ML estimates for possibly hypothetical materials (not first-principles results)

Calculations on amorphous Fe–B–P alloy (70 at.% Fe, 18 at.% B and 12 at.% P) with ML-r2SCAN meta-GGA (remark: a learned potential made the glass) yield a density (d) of 7.00 g/cm3.
Calculations on Ni3Fe(PO4)4 (Pm) with ML-r2SCAN+U (remark: without LO-TO splitting) yield an ω_max(Γ) of 1143 cm^-1.